Estimated by a model fitted to DFT

ML-predicted HSE06 hybrid DFT predicts that a defect pair of Mn in an interstitial position and Hf-site W in monoclinic hafnium oxide (remark: shallow levels aren't counted) has a donor level (+1/0) below Ec of 1.99 eV.
ML-HSE06 hybrid DFT gives a defect pair of Li in an interstitial position and Cu-site Ag in cuprite cuprous oxide (remark: shallow levels aren't counted) a donor level (+1/0) above Ev of 1.78 eV.
ML-HSE06 hybrid DFT gives a defect pair of Be in an interstitial position and Y-site Ge in C-type yttrium oxide a binding energy (Ge_Y[+1] + Be_i[+2] -> (Ge_Y-Be_i)[+3], energy cost of separating the pair) of 0.28 eV.
ML-HSE06 hybrid DFT predicts that Ca on Ge's site next to Se on Si's site in zinc-blende SiGe (F-43m) (an ordered alloy) (remark: shallow levels aren't counted) has an acceptor level (0/−1) below Ec of 0.01 eV.
ML-HSE06 hybrid DFT predicts that a defect pair of antisite Ga on the As sublattice and Ga-site Al in gallium arsenide (GaAs) (remark: shallow levels aren't counted) has an acceptor level (0/−1) above Ev of 0.57 eV.
surrogate HSE06 hybrid DFT gives a defect pair of Si-site P and Si-site Bi in 4H-silicon carbide a binding energy (Bi_Si[+1] + P_Si[+1] -> (Bi_Si-P_Si)[+2], energy cost of separating the pair) of -0.39 eV.
ML-predicted HSE06 hybrid DFT predicts that As on N's site next to interstitial Cu in wurtzite GaN (P63mc) (remark: shallow levels aren't counted) has a double donor level (+2/+1) above Ev of 0.7 eV.
estimated r2SCAN meta-GGA gives diffusion of P-site Te via P vacancies in indium phosphide (InP) (doubly negative) a migration barrier of 2.75 eV.
ML-predicted HSE06 hybrid DFT gives a defect pair of N-site S and B-site Al in cubic boron nitride a binding energy (Fermi energy at mid-gap, energy cost of separating the pair) of -0.63 eV.
ML-estimated HSE06 hybrid DFT predicts that migration of the Br interstitial in rhombohedral lithium tantalate (singly negative) has a migration barrier of 1.02 eV.
ML-estimated HSE06 hybrid DFT gives a defect pair of Al-site K and Al-site C in corundum (alumina) (remark: shallow levels aren't counted) a triple acceptor level (−2/−3) above Ev of 5.83 eV.
ML-estimated HSE06 hybrid DFT gives a defect pair of N-site S and Si-site Mg in sinoite (disilicon dinitride oxide) a binding energy (Mg_Si[0] + S_N[+1] -> (Mg_Si-S_N)[+1], energy cost of separating the pair) of 1.44 eV.
estimated HSE06 hybrid DFT predicts that a defect pair of Li in an interstitial position and Mg-site Ga in magnesium oxide (MgO) (remark: shallow levels aren't counted) has a transition level (+2/0) above Ev of 5.11 eV.
ML-predicted HSE06 hybrid DFT predicts that a defect pair of Co in an interstitial position and Zn-site Mg in zinc oxide (ZnO) has a binding energy (Fermi energy at the conduction band edge, energy cost of separating the pair) of -0.02 eV.
ML-predicted HSE06 hybrid DFT gives a defect pair of K in an interstitial position and F in an interstitial position in low quartz (silica) a binding energy (F_i[−1] + K_i[−1] -> (F_i-K_i)[−2], energy cost of separating the pair) of -0.13 eV.
estimated HSE06 hybrid DFT predicts that a defect pair of O-site P and Ti-site Al in rutile (titanium dioxide) (remark: shallow levels aren't counted) has a transition level (+6/+4) above Ev of 1.37 eV.
surrogate HSE06 hybrid DFT gives a defect pair of Al-site Mn and Al-site Hf in aluminum nitride (AlN) a binding energy (Hf_Al[+1] + Mn_Al[+2] -> (Hf_Al-Mn_Al)[+3], energy cost of separating the pair) of -1.06 eV.
ML-estimated HSE06 hybrid DFT gives a defect pair of Na in an interstitial position and W-site Be in 2H-tungsten diselenide (remark: shallow levels aren't counted) a triple acceptor level (−2/−3) above Ev of 1.04 eV.
ML-HSE06 hybrid DFT gives a defect pair of a Ga-site vacancy and In-site Ta in IGZO (InGaZnO4) (P2/m) (an ordered alloy) a binding energy (Ta_In[+2] + V_Ga[0] -> (Ta_In-V_Ga)[+2], energy cost of separating the pair) of 0.34 eV.
estimated HSE06 hybrid DFT gives a defect pair of Zr-site W and Zr-site Sc in baddeleyite (zirconia) a binding energy (Sc_Zr[0] + W_Zr[+2] -> (Sc_Zr-W_Zr)[+2], energy cost of separating the pair) of 0.21 eV.
ML-predicted HSE06 hybrid DFT predicts that Nb on Mo's site next to W on Mo's site in 2H-MoS2 (P63/mmc) has a binding energy (neutral defects, energy cost of separating the pair) of -0.13 eV.
ML-HSE06 hybrid DFT gives Fe on Ga's site next to Mg on Ga's site in zinc-blende GaP (F-43m) a binding energy (neutral defects, energy cost of separating the pair) of 0.29 eV.
ML-HSE06 hybrid DFT predicts that Cd migration by the interstitial mechanism in Y3Al5O12 (Ia-3d) (garnet, charge +2) has a migration barrier of 0.69 eV.
ML-estimated HSE06 hybrid DFT predicts that a defect pair of the Ga self-interstitial and Ga-site Lu in β-gallium oxide (C2/m) has a binding energy (Lu_Ga[0] + Ga_i[+1] -> (Lu_Ga-Ga_i)[+1], energy cost of separating the pair) of 0.23 eV.
ML-HSE06 hybrid DFT predicts that a defect pair of Be in an interstitial position and Sn-site Ga in α-tin monoxide has a binding energy (neutral defects, energy cost of separating the pair) of 1.3 eV.
ML-r2SCAN meta-GGA predicts that migration of the Br interstitial in germanium (Ge) (triply positive) has a migration barrier of 1.77 eV.
ML-estimated HSE06 hybrid DFT predicts that a defect pair of a substitutional S atom and a substitutional Pt atom in diamond (carbon) (remark: shallow levels aren't counted) has a donor level (+1/0) above Ev of 1.91 eV.